## TiPd9In2 (P4/mmm)
ML-DFT (r2SCAN) results
interband ε2 at 0.75 eV: 37.2